ML estimates for materials that may not exist (not first-principles results):

[an ML model of the study of adsorption in HSE06+D4 (starting from r2SCAN's structures)] Pd6HfNi (P4/mmm, no. 123), (110) surface plane: adsorption energy of CO by HSE06+D4 = -2.02 eV
[an ML model of the study of adsorption in HSE06+D4 (starting from r2SCAN+rVV10's structures)] Ti9TlFe3Te6 (R3m), (11-20) surface: adsorption energy of S by HSE06+D4 = -3.05 eV
[an ML model of the study of adsorption in HSE06+D4 (starting from r2SCAN's structures)] Be3SiGe2N2O6 (R3m, no. 160), (10-14) surface plane: adsorption energy of H by HSE06+D4 = -0.72 eV
[ML-RPBE] ZnTiFe2 (Fm-3m, no. 225), (100) surface plane: adsorption energy of H by RPBE = -0.52 eV
[ML-RPBE] Bi2CrZr6 (P-62m, no. 189), (10-10) surface plane: adsorption energy of H by RPBE = -1.04 eV
[ML-RPBE] LuTaO4 (P2/c), (010) surface: adsorption energy of H by RPBE = 1.60 eV
[an ML model of the study of adsorption in HSE06 (starting from r2SCAN's structures)] Ni9Pt2Zr (R-3m, no. 166), (11-26) surface plane: adsorption energy of O by HSE06 = -0.76 eV
[ML-RPBE] Mn3CaB4 (Cmmm), (201) surface: adsorption energy of H by RPBE = -0.74 eV
[ML-BEEF-vdW, on RPBE's structures] ZrPd2Si (I-4m2), (101) surface: adsorption energy of H by BEEF-vdW = -0.48 eV
[ML-RPBE] Ni2Gd3Ge3 (Cmcm, no. 63), (010) surface plane: adsorption energy of OOH by RPBE = 1.94 eV
[an ML model of the study of adsorption in HSE06+D4 (starting from r2SCAN+rVV10's structures)] NbCu2KSe4 (Ama2, no. 40), (100) surface plane: adsorption energy of H by HSE06+D4 = 1.03 eV
[ML-RPBE] HfTiVB8W (Cmc21, no. 36), (010) surface plane: adsorption energy of C by RPBE = 1.69 eV